Neural-network predictions for real and hypothetical materials (not calculations):

ML-r2SCAN+U run on triclinic strontium lanthanum manganese oxide SrLa2MnO6 (P1) (remark: without LO-TO splitting) finished: highest zone-center phonon = 648 cm-1